Estimated by a model fitted to DFT

Fm-3m ThN (100) on a R3c BiAlO3 (11-20) substrate was studied in surrogate r2SCAN+rVV10 (remark: this method failed a lab check: work of separation), where its work of separation equals 3.02 J/m².

Fm-3m NdSe(100) on Fm-3m NbC(100) was studied in surrogate r2SCAN+rVV10, where its work of separation equals 1.34 J/m².

Within surrogate r2SCAN+rVV10, Cmcm Hf3AlN (001) on a P63/mmc Mg (0001) substrate is found to have a work of separation of 2.3 J/m².

Within surrogate r2SCAN+rVV10, Pm-3m ZrRh3 (100) on a Pm-3m Ba3SnO (111) substrate is found to have a work of separation of 2.68 J/m².

Within surrogate r2SCAN+rVV10, P-3m1 TiS2 (0001) on a Cmcm BaZnOS (110) substrate is found to have a work of separation of 0.6 J/m².

a film of Ta (110) on TiSi-terminated Ti5Si3 (10−11) was studied in surrogate r2SCAN+rVV10 (remark: this method has passed no lab check, and failed one on pairs that react), where its work of separation equals 4 J/m².

P63/mmc Hf (10-10) on a Fm-3m Cu (110) substrate was studied in surrogate r2SCAN+rVV10, where its work of separation equals 3.61 J/m².

Within surrogate r2SCAN+rVV10, I4/mmm WSi2 (110) on a Fm-3m K2S (111) substrate (remark: this method failed a lab check: work of separation) is found to have a work of separation of 0.47 J/m².